All values below are estimates from a machine-learned model of what the named method would give, not calculations or measurements. Some random noise has been added.

We consider an extra Ti atom between lattice sites trapped by the SiV cluster in diamond-cubic Ge (Fd-3m) (remark: all defects neutral), for which the estimated hybrid DFT (HSE06) stepwise interstitial binding energy is 3.8 eV.
In the case of Ag on Si's site next to S on Si's site in diamond cubic Si (Fd-3m), the binding energy (positive if they attract) (between neutral defects) from estimated hybrid DFT (HSE06) is about 2.2 eV.
The interstitial binding energy (relative to the existing neutral cluster and a distant neutral interstitial, positive if bound) that estimated hybrid DFT (HSE06) assigns to the NV complex in Si with an extra Mn atom between lattice sites attached is 3.17 eV.
As for the vacancy-centred CTeV cluster in Si, the total binding energy (fully separated minus clustered, neutral charge states throughout) with estimated hybrid DFT (HSE06) comes out at 3.8 eV.
For a system consisting of the defect in Si made by adding an extra Cu atom between lattice sites to a single AlV defect, the estimated hybrid DFT (HSE06) trap binding energy (last interstitial only, all species neutral, positive if trapped) is 3.1 eV.
Here the E_bind (> 0 is attractive) for neutral pair from neutral constituents for the sulfur–nickel complex (S_{i}–Ni_{i}) in diamond-cubic Ge is given by estimated hybrid DFT (HSE06) as about 0.9 eV.
The estimated hybrid DFT (HSE06) data give the neutral-interstitial binding energy for the F_i defect held at a vacancy with three Sn on neighbouring lattice sites in Si as 2.5 eV.
For the complex formed when the Hf_i defect joins the In2V cluster in diamond-cubic Ge (Fd-3m), the trap binding energy (last interstitial only, all species neutral, positive if trapped) expected from estimated hybrid DFT (HSE06) is 2.2 eV.
We report the estimated hybrid DFT (HSE06) sequential binding energy (energy with which the preformed neutral cluster holds one further neutral interstitial) for the defect in diamond cubic Si (Fd-3m) made by adding a single Au interstitial to the dopant-decorated vacancy In3V as 3.4 eV.
Within estimated hybrid DFT (HSE06), the pair binding energy (neutral defects, positive means attraction) for the fluorine-tantalum pair (F<sub>Si</sub>–Ta<sub>i</sub>) in Si comes to 2.87 eV.
The estimated hybrid DFT (HSE06) prediction for the Eb (energy cost of separating the pair) for neutral defects of substitutional hydrogen adjacent to a cobalt interstitial in Si is about 3.1 eV.
Note on the defect in α-germanium made by adding Cr at an interstitial site to a vacancy with three Ga on neighbouring lattice sites (remark: all defects neutral): interstitial-to-cluster binding energy with estimated hybrid DFT (HSE06) is 2.7 eV.
The estimated hybrid DFT (HSE06) value of the incremental binding energy (separate cluster and interstitial minus the combined complex, all neutral) for the vacancy-centred Zn2V cluster in diamond-cubic Ge (Fd-3m) with the Mo_i defect attached is 2.4 eV.
Next is a vacancy decorated with one Mg and two Se on adjacent substitutional sites in silicon-I, where estimated hybrid DFT (HSE06) puts the total binding energy (neutral cluster relative to all its separate neutral parts, positive if bound) at 7.3 eV.
Property: total binding energy (energy released on assembling the neutral cluster from isolated neutral defects); system: the dopant-decorated vacancy SeAlV in diamond-cubic germanium (Fd3̄m); estimated hybrid DFT (HSE06) value: 3.1 eV.
Note that the estimated hybrid DFT (HSE06) association energy for neutral defects (positive if bound) for Bi on Ge's site next to interstitial B in diamond-cubic Ge (Fd-3m) is 0.3 eV.
Estimated hybrid DFT (HSE06) association energy for neutral defects (energy released on pairing) for the (Al(i) + Si(Ge)) complex in α-Ge: 0.3 eV.
